Ca2Sr (No. 164)
functional: ML-DFT-r2SCAN
optical dielectric constant (imaginary part, 633 nm): 5